Task: estimate the ML-r2SCAN meta-GGA result for Ru2TaSe4 (C2/m) (remark: without LO-TO splitting).
Answer: highest-frequency Γ mode without LO–TO splitting 271 cm^-1

Task: estimate the ML-r2SCAN meta-GGA result for La3AlO6 (I-4c2) (remark: without LO-TO splitting).
Answer: highest-frequency Γ mode without LO–TO splitting 745 cm^-1